formula & space group & case & functional & remark & result \\
\hline
amorphous Co–Mg–Ge–P (51 at.% Co, 27 at.% Mg, 7 at.% Ge and 15 at.% P) & - & - & ML-r²SCAN & a learned potential made the glass & density ρ 5.66 g cm⁻³ \\
LuTi3B2 & Pnma & - & ML-r²SCAN & - & G 84 GPa \\
Td-WTe2/single-layer α-In2Se3 (octahedral indium down) & - & - & ML-r2SCAN+rVV10 & - & rigid work of separation 0.27 J/m^2 \\
ordered Hg0.5Cd0.25Zn0.25S & I-42m & Cd–Hg exchange defect, charge: 0 & ML-r²SCAN & - & energy cost of swapping two nearby atoms -0.05 eV \\